# ML estimates for possibly hypothetical materials (not first-principles results)

ML-r2SCAN meta-GGA run on Cu2PaB6 (P6/mmm) finished: C11 = 552 GPa
ML-r2SCAN meta-GGA run on Ta3Sb2Se6 (P63/mcm) finished: intensity reflection coefficient at 550 nm = 38.3 %